Surrogate-model predictions

At the surrogate r²SCAN+rVV10 level, Immm CsS(011) on R-3m RbHoSe2(10-14) shows a work of separation of 0.3 J/m².
According to surrogate r²SCAN+rVV10, NdGa₂ (101̄1) covered by Au (110) has a work of separation of 2.7 J/m².
According to surrogate r²SCAN+rVV10, NaErS₂ (101̄1) covered by NiTe₂ (0001) (remark: this method failed a lab check: work of separation) has a work of separation of 0.4 J/m².
At the surrogate r²SCAN+rVV10 level, Pm-3m HfRu(100) on C2/m Y2Si2O7(110) (remark: this method failed a lab check: work of separation) shows a work of separation of 1.7 J/m².
At the surrogate r²SCAN+rVV10 level, Zn₂SnO₄ (010) [spinel (110)] covered by LaYO₃ (100) shows a work of separation of 2 J/m².
According to surrogate r²SCAN+rVV10, Cmce P(010) on P42/mnm NiF2(110) has a work of separation of 0.3 J/m².
At the surrogate r²SCAN+rVV10 level, cubic LaAlO₃ (100) covered by CdP₂ (100) shows a work of separation of 0.8 J/m².
At the surrogate r²SCAN+rVV10 level, TbMg (100) covered by PtGe₂ (010) shows a work of separation of 3 J/m².
At the surrogate r²SCAN+rVV10 level, LaCu₂ (0001) covered by Th (100) shows a work of separation of 2.9 J/m².
According to surrogate r²SCAN+rVV10, CaZrO₃ (010) covered by Cd (101̄0) (remark: this method failed a lab check: work of separation) has a work of separation of 0.8 J/m².
At the surrogate r²SCAN+rVV10 level, a Ca (111) coating on polar orthorhombic hafnia-type HfO₂ (110) (remark: this method failed a lab check: a work of adhesion's change between two substrates) shows a work of separation of 1.7 J/m².
At the surrogate r²SCAN+rVV10 level, La₄Ti₃O₁₂ (0001) covered by BaMoO₃ (100) (remark: this method failed a lab check: work of separation) shows a work of separation of 1.6 J/m².
According to surrogate r²SCAN+rVV10, CdGeAs₂ (110) covered by Zr₅Al₃C (101̄0) (remark: this method failed a lab check: work of separation) has a work of separation of 2.3 J/m².
According to surrogate r²SCAN+rVV10, a Pt (111) coating on Ni₂Si (101) (remark: this method has passed no lab check, and failed one on pairs that react) has a work of separation of 4.2 J/m².
According to surrogate r²SCAN+rVV10, MgTa₂O₆ (100) covered by NdSb (100) (remark: this method failed a lab check: work of separation) has a work of separation of 1.2 J/m².
According to surrogate r²SCAN+rVV10, KMgF₃ (110) covered by SrY₂O₄ (001) has a work of separation of 1.1 J/m².
According to surrogate r²SCAN+rVV10, Bi₂Te₂Se (0001) covered by cubic TaN (100) (remark: this method failed a lab check: work of separation) has a work of separation of 0.8 J/m².
At the surrogate r²SCAN+rVV10 level, Ta₂Ni (110) covered by Mo₃B₂ (100) shows a work of separation of 5.2 J/m².
According to surrogate r²SCAN+rVV10, Cu₂CdGeTe₄ (110) covered by Pd₃B (001) (remark: this method failed a lab check: work of separation) has a work of separation of 1.5 J/m².
At the surrogate r²SCAN+rVV10 level, BiGaO₃ (001) covered by Cu₃Au (100) (remark: this method failed a lab check: work of separation) shows a work of separation of 1.2 J/m².
At the surrogate r²SCAN+rVV10 level, an Al₃Sc (111) coating on tetragonal zirconia-type ZrO₂ (101) (remark: this method failed a lab check: a work of adhesion's change between two substrates) shows a work of separation of 1.2 J/m².
At the surrogate r²SCAN+rVV10 level, PbS (111) covered by Mo₂N (001) (remark: this method failed a lab check: work of separation) shows a work of separation of 0.9 J/m².
According to surrogate r²SCAN+rVV10, PdCu₃ (110) covered by Ir (110) has a work of separation of 5.4 J/m².
At the surrogate r²SCAN+rVV10 level, a Ce (001) coating on TaN-terminated ε-TaN-type TaN (0001) (remark: this method has passed no lab check, and failed one on pairs that react) shows a work of separation of 4 J/m².
At the surrogate r²SCAN+rVV10 level, P4/mmm SrNb4O6(001) on I4/mmm Pt2Si(112) shows a work of separation of 1.9 J/m².
At the surrogate r²SCAN+rVV10 level, SrSb₂O₆ (101̄2) covered by CaO (100) shows a work of separation of 0.9 J/m².
At the surrogate r²SCAN+rVV10 level, ScB₂ (101̄1) covered by Ga (001) shows a work of separation of 2.3 J/m².
According to surrogate r²SCAN+rVV10, K₂PtS₂ (001) covered by HfB₁₂ (100) (remark: this method failed a lab check: work of separation) has a work of separation of 0.5 J/m².
According to surrogate r²SCAN+rVV10, TbZn (110) covered by Ru₂B₃ (101̄2) has a work of separation of 3.7 J/m².
According to surrogate r²SCAN+rVV10, SnO₂ (110) covered by FeCo (110) (remark: this method failed a lab check: work of separation) has a work of separation of 1.9 J/m².
According to surrogate r²SCAN+rVV10, hexagonal ZnS (101̄0) covered by IrGe₄ (101̄0) (remark: this method failed a lab check: work of separation) has a work of separation of 0.9 J/m².
At the surrogate r²SCAN+rVV10 level, NbB (001) covered by Os (0001) shows a work of separation of 5.1 J/m².